Rough figures, taken from calculations and perturbed at random.

[approximate HSE06] The E_bind for p-type limit, EF = Ev (energy released on pairing) for carbon replacing nitrogen neighboring boron replacing aluminum in AlN (remark: B_Al–C_N(+5) has rearranged away from the named sites; B_Al–C_N(+5) may not be converged; C_N(+5) may not be converged) is 2.58 eV.
Q: What is the approximate HSE06 E_bind for Sc_Al^0 + Vac_Al^+ -> (Sc_Al–Vac_Al)^+ (energy released on pairing) for Sc on Al's site next to a vacancy of Al in wurtzite AlN (P63mc) (remark: Sc_Al–v_Al can rearrange into a lower defect; v_Al can rearrange into a lower defect)? A: -0.23 eV.
Property: E_bind for C_Si^0 + Ti_Si^- -> (C_Si–Ti_Si)^- (energy released on pairing); system: titanium replacing silicon neighboring carbon replacing silicon in beta-Si3N4; approximate HSE06 value: 0.83 eV.
For an oxygen vacancy defect neighboring zinc replacing gallium in beta-Ga2O3, we find the approximate r²SCAN E_bind for Zn_Ga^- + Vac_O^0 -> (Zn_Ga–Vac_O)^- (energy released on pairing) to be about 0.59 eV.
In the case of titanium replacing magnesium neighboring gallium replacing magnesium in MgO, the E_bind for Ga_Mg^- + Ti_Mg^0 -> (Ga_Mg–Ti_Mg)^- (energy released on pairing) from approximate r²SCAN is 0.05 eV.
The E_bind for p-type limit, EF = Ev (energy released on pairing) for gallium replacing silicon neighboring beryllium replacing silicon in 4H-SiC, according to approximate HSE06, is about 0.71 eV.
As for titanium replacing zirconium neighboring calcium replacing zirconium in monoclinic ZrO2 (P21/c, #14), the E_bind for n-type limit, EF = Ec (energy released on pairing) with approximate HSE06 comes out at -0.3 eV.
What does approximate HSE06 give for the E_bind for N_O^+ + Cu_i^2+ -> (N_O–Cu_i)^3+ (energy released on pairing) of N on O's site next to interstitial Cu in alpha-Al2O3 (R-3c)? about 0.29 eV.
Note that the approximate PBE0 E_bind for Al_Hf^- + Ta_Hf^0 -> (Al_Hf–Ta_Hf)^- (energy released on pairing) for tantalum replacing hafnium neighboring aluminum replacing hafnium in ordered Hf0.5Zr0.5O2 (Pc, #7, ordered alloy structure) is about 0.1 eV.
The approximate PBE0 data give the E_bind for Ga_Zr^- + Mg_Zr^2- -> (Ga_Zr–Mg_Zr)^3- (energy released on pairing) for magnesium replacing zirconium neighboring gallium replacing zirconium in monoclinic ZrO2 (P21/c, #14) as about -0.36 eV.
Approximate r²SCAN E_bind for F_i^- + F_i^- -> (F_i–F_i)^2- (energy released on pairing) for a native fluorine interstitial neighboring a native fluorine interstitial in CaF2 (Fm-3m, #225): about -0.3 eV.
Here the E_bind for n-type limit, EF = Ec (energy released on pairing) for a hydrogen interstitial neighboring antimony replacing germanium in argutite (GeO2) is given by approximate HSE06 as -0.33 eV.
